{"compound": "Ga2Ni6N", "space_group": "P4/mmm", "method": "ML-r²SCAN", "shear modulus μ [GPa]": 69}
{"compound": "Ca4Mg3Cu", "space_group": "P4/mmm", "method": "ML-r²SCAN", "shear modulus μ [GPa]": 16}
{"compound": "Pd7Sn17Ni4La6", "space_group": "P21/m", "method": "ML-r²SCAN+rVV10", "shear modulus μ [GPa]": 39}
{"compound": "W2SnHfZn2O12", "space_group": "Pnc2", "method": "ML-r²SCAN", "shear modulus μ [GPa]": 67}